According to ML-r²SCAN, the rocksaline MgMoN2 (10-11) surface (from the bulk band edges) has an IP of 3.31 eV.
At the ML-r2SCAN on a learned potential's paths level, Zr migration by the interstitial mechanism in Zr2As3Se (P4mm) (path: the easiest) shows an Em of 1.16 eV.
At the ML-r²SCAN level, the hexagonal YPdAl (30-31) surface (P-62m) shows a WF of 3.66 eV.
At the ML-r²SCAN level, monoclinic Ba2MoO5 (C2/m) shows a total (electronic + ionic) dielectric constant of 11.2.
According to ML-r²SCAN, TiOs on amorphous Al2O3 (remark: a learned potential made the glass; this method failed a lab check) has an effective gate work function φm,eff of 3.90 eV.
At the ML-r2SCAN+rVV10 level, monoclinic In2SiTe3 (Cc) (300 K) shows an isotopically pure lattice thermal conductivity of 0.46 W m-1 K-1.
At the ML-r²SCAN level, MgPt5As (P4/mmm) shows a plasma frequency ωp of 4.36 eV.
According to ML-r²SCAN, a dilute Ni impurity in fcc gold has an E_sol relative to the pure solute element of 0.54 eV.
According to ML-r2SCAN with HSE06 band edges, WB in contact with Ga2AsP (001) (remark: this method failed a lab check) has an n-type barrier height of 1.11 eV.
At the ML-r²SCAN level, HfC on AlN(0001) shows an areal energy density of the interface of 1.73 J/m^2.
At the ML-r²SCAN level, the (013) surface of Er2GeSi2 (Immm) shows an energy of hydrogen adsorption with the regularized-restored SCAN (r²SCAN) functional of -0.26 eV.
According to ML-r²SCAN, Sr4Ho4O13 (R3m) has a compression modulus of 119 GPa.
At the ML-DD-RSH-CAM level, a Cs interstitial in monoclinic CsAuPSeS2 (C2/m) (remark: further charges may be stable) shows an ε(0/1-) − Ev of 2.73 eV.
According to ML-r²SCAN, MgEr in contact with ZnTe (001) has an areal energy density of the interface of -1.03 J/m^2.
At the ML-r²SCAN level, tetragonal LaPd2Sb2 (I4/mmm) shows a plasma frequency ωp of 4.20 eV.
According to ML-r²SCAN, cubic Hf6IrSn (Pm-3) has a plasma frequency ωp of 2.95 eV.